Values estimated by a neural network for real and hypothetical materials (not calculations).

Compound & Symmetry & System & Theory & Remark & Result \\
\hline
R-3c LaAlO3(01-12) on Cmc21 Ge2ON2(110) & - & - & ML-r2SCAN+rVV10 with HSE06 band edges & - & valence band step from the substrate to the film 0.44 eV \\
RuAs3O9 & C2/c & - & ML-r2SCAN & - & formation energy per atom -1.14 eV atom⁻¹ \\
a-Ti–Pb–Bi–O (16.1 at.% Ti, 13 at.% Pb, 10.2 at.% Bi and 60.6 at.% O) & - & - & ML-r2SCAN+rVV10 & a learned potential made the glass & volumetric mass density 6.96 g cm⁻³ \\
a-Si–La–O–N (19.8 at.% Si, 18.3 at.% La, 52.1 at.% O and 9.9 at.% N) & - & - & an ML model of a learned potential & - & volumetric mass density 4.66 g cm⁻³ \\
triclinic Ba$_{3}$Gd$_{3}$As$_{5}$ (barium gadolinium arsenide) & P$\bar{1}$, triclinic & (010) surface plane, from the bulk band edges & ML-r2SCAN & - & IP 3.43 eV \\
cubic Na$_{3}$RhF$_{6}$ (sodium rhodium fluoride) & Fm$\bar{3}$m, cubic & - & ML-r2SCAN+rVV10 & - & formation energy per atom -2.58 eV atom⁻¹ \\
Ba4(CO3)Cl6·H2O & P21/m & - & ML-r2SCAN+rVV10 & - & predicted VBM–CBM gap 5.55 eV \\
BiScO3/BaSnO3 on BaZrO3(001) & - & - & an ML model of a dielectric-dependent hybrid with spin–orbit coupling & this method failed a lab check & conduction band step from the first layer to the second layer -1.48 eV \\
amorphous Pb63Y25Al7Ta5 oxide & - & - & ML-r2SCAN+rVV10 & a learned potential made the glass & energy of formation from the elements -2.20 eV atom⁻¹ \\
nickel monoaluminide (110)/1L-h-BN contact & - & - & ML-r2SCAN+rVV10 & - & unrelaxed work of adhesion 0.30 J/m2 \\
Sn8CN & Pmma & - & ML-r2SCAN & - & predicted VBM–CBM gap 0.00 eV \\
calcium molybdate (001) [I4$_{1}$/a] contacted by niobium(110) [Im$\bar{3}$m] & - & - & ML-r2SCAN+rVV10 with HSE06 band edges & this method failed a lab check & n-type Schottky barrier height 0.47 eV \\
Ti$_{3}$Pd$_{5}$/AlGaN$_{2}$(10$\bar{1}$0) metal-semiconductor junction & - & - & ML-r2SCAN with HSE06 band edges & this method failed a lab check & n-type Schottky barrier height 1.39 eV \\
R-3m KBiS2(11-20) on Pnma GdAlO3(100) & - & - & ML-r2SCAN+rVV10 with HSE06 band edges & 4f levels left out & valence band step from the substrate to the film 1.99 eV \\
a-Zn–Sn–Zr–O (18.6 at.% Zn, 18.6 at.% Sn, 2.4 at.% Zr and 60.5 at.% O) & - & - & ML-r2SCAN+rVV10 & a learned potential made the glass & volumetric mass density 6.19 g cm⁻³ \\
orthorhombic MgHfSb$_{2}$ (magnesium hafnium antimonide) & Imm2, orthorhombic & - & ML-r2SCAN+rVV10 & - & plasma frequency 2.58 eV \\
BaGd2Te4 & Pnma & - & ML-r2SCAN+rVV10 & - & G 21.7 GPa \\
monoclinic Y$_{4}$Ni$_{2}$BiGe$_{4}$ (yttrium nickel bismuth germanide) & C2/m, monoclinic & - & ML-HSE06 & - & predicted VBM–CBM gap 0.00 eV \\
lanthanum(001)/B-terminated ditungsten boride (001) & - & - & ML-r2SCAN+rVV10 & this method failed a lab check & separation work 3.02 J/m2 \\
copper(111)/1L-WSe$_{2}$ contact & - & - & ML-r2SCAN+rVV10 with HSE06 band edges & this method failed a lab check & n-type Schottky barrier height 0.65 eV \\
monolayer SnSe2 on PtTe & - & - & ML-r2SCAN+rVV10 & - & unrelaxed work of adhesion 0.31 J/m2 \\
In$_{0.5}$Al$_{0.5}$As$_{0.375}$Sb$_{0.625}$/Al$_{x}$Ga$_{1-x}$Sb (x = 0.125) on a (001) In$_{0.0625}$Ga$_{0.9375}$Sb substrate & - & - & ML-HSE06 with spin–orbit coupling & this method failed a lab check & conduction band step from the first layer to the second layer 0.03 eV \\
cubic CdZn$_{7}$Se$_{8}$ (cadmium zinc selenide) & F$\bar{4}$3m, cubic & In substitutional on Zn, in the growth that favours it most & ML-r2SCAN with HSE06 band edges & further charges may be stable & E$_{form}$ (E$_{F}$ at midgap) -0.15 eV \\
rhodium dioxide/beryllium telluride (001) metal-semiconductor junction & - & - & ML-r2SCAN & - & interfacial energy per unit area (γ$_{int}$) -4.36 J/m2 \\